Q: What does ML-r²SCAN give for a (10-10) slab of rhombohedral calcium lanthanum oxide (Ca₃La₂O₆) (R-3c)?
A: The surface energy is 1.0 J/m2.

Q: What does ML-r²SCAN give for tetragonal Hf-Ni-Zn compound HfNi₇Zn₂ (I4/mmm)?
A: The bulk modulus is 178 GPa.

Task: estimate the ML-r2SCAN and r2SCAN+rVV10 result for tetragonal magnesium aluminum telluride (MgAl₂Te₄) (I-4).
Answer: electronic permittivity 6.4

Q: What does ML-HSE06 give for rhombohedral rubidium lead chloride (Rb₄PbCl₆) (R-3c)?
A: The estimated band gap is 5.2 eV.

Q: What does ML-r2SCAN+rVV10 give for amorphous Ag17Ga23Se60 (remark: a learned potential made the glass)?
A: The density is 5.4 g/cm³.

Task: estimate the ML-r²SCAN result for tetragonal strontium hafnium phosphide (SrHfP₂) (I-42d).
Answer: static permittivity 15

Task: estimate the ML-r²SCAN result for zinc oxide (000-1) covered by ZrCr₂.
Answer: interface energy -3.3 J/m²

Task: estimate the ML-r²SCAN result for tetragonal lanthanum palladium tin silicide (La₂Pd₂SnSi) (I4/mmm).
Answer: estimated band gap 0.0 eV

Q: What does ML-r²SCAN give for a Ni₃Ta electrode on a-ZrO₂ (remark: a learned potential made the glass)?
A: The unrelaxed work of separation is 2.5 J/m².

Task: estimate the ML-r²SCAN result for amorphous Al38Se32Ta19Bi11 oxide (remark: a learned potential made the glass).
Answer: static dielectric constant 11

Q: What does ML-r²SCAN give for K in W at 750 K?
A: The free energy of segregation to grain boundaries is -2.7 eV.

Q: What does ML-r²SCAN give for the (010) surface of HgAl2SiO6 (P21/c)?
A: The ionization energy is 7.1 eV.